compound  symmetry  method  remark  estimated direct gap E_g^dir [eV]
Pr2FeRhO6  C2/m  ML-DFT-HSE06  4f levels left out  2.59
Na2MgFeH6  P-3m1  ML-DFT-r2SCAN  -  2.02